Surrogate-model predictions

ML-predicted r²SCAN+rVV10 gives Ge2Sb2Te5(0001) [P-3m1] on top of MgTiO3(0001) [R-3] a W_sep of 0.37 J/m^2. ML-predicted r²SCAN+rVV10 predicts that I4/mmm TaNi2(001) on Pm-3m CsHgF3(100) (remark: this method failed a lab check: work of separation) has a W_sep of 2.7 J/m^2. ML-predicted r²SCAN+rVV10 predicts that GaF3(10-14) [R-3c] on top of P2O5(100) [Pnma] has a W_sep of 0.56 J/m^2. ML-predicted r²SCAN+rVV10 gives I4/mcm SrS2(100) on R-3m Ba3Nb2O8(01-12) a W_sep of 1.15 J/m^2. ML-predicted r²SCAN+rVV10 predicts that Pt3Sn(111) on YOF(0001) (rhombohedral oxyfluoride structure) (remark: this method failed a lab check: a work of adhesion's change between two substrates) has a W_sep of 0.45 J/m^2. ML-predicted r²SCAN+rVV10 gives LaCuOSe(101) [P4/nmm] on top of Y6WO12(10-11) [R-3] a W_sep of 1.4 J/m^2. ML-predicted r²SCAN+rVV10 predicts that CrB(111) [Cmcm] on top of Na(110) [Im-3m] has a W_sep of 1.49 J/m^2. ML-predicted r²SCAN+rVV10 predicts that Fm-3m HfN(100) on Fm-3m K2O(111) (remark: this method failed a lab check: work of separation) has a W_sep of 0.33 J/m^2. ML-predicted r²SCAN+rVV10 gives Mg3NF3(100) [Pm-3m] on top of ZrOS(100) [P213] a W_sep of 1.8 J/m^2. ML-predicted r²SCAN+rVV10 predicts that P63/mmc NiSb(10-11) on P63/mmc Re(0001) has a W_sep of 3.2 J/m^2. ML-predicted r²SCAN+rVV10 predicts that NbRu(101) [P4/mmm] on top of RuAl2(111) [Fddd] (remark: this method failed a lab check: work of separation) has a W_sep of 3.46 J/m^2. ML-predicted r²SCAN+rVV10 predicts that W(110) [Im-3m] on top of Ti2Se(110) [Pnnm] has a W_sep of 3.76 J/m^2.